Predictions of a model fitted to DFT for known or invented materials (not calculations)

compound	space group	case	theory	remark	result
K6Sc6U3In2Ga2Te22	C2/m	-	ML-r²SCAN+rVV10	-	magnetic moment per atom 0.005 μB/atom
TaPt2B4	Immm	-	ML-r2SCAN	-	universal anisotropy index A^U 1.08
monoclinic barium disilicate	-	N at the O position (N_O), optimal growth conditions for forming the defect	ML-r²SCAN with HSE06 band edges	further charges may be stable	ΔEf(q = 0) with the Fermi energy at the VBM 2.56 eV
Y6Sc3As2Se	C2/m	-	ML-r²SCAN+rVV10	-	mean interband ε″ (800–2500 nm) 25.7
SrMnO2Cl	P-42m	-	ML-r²SCAN+U	-	hole effective mass along c 3.9 mₑ
C4H3N2O3AsZn	P-1	-	ML-r²SCAN + spin-orbit coupling	-	r2SCAN+SOC band gap 3.16 eV
La3Ga4Sb	I4/mcm	-	ML-r2SCAN	-	volumetric mass density 6.63 g cm⁻³
Li3Sc(BO3)2	P21/c	-	ML-r2SCAN	-	T_Debye 705 K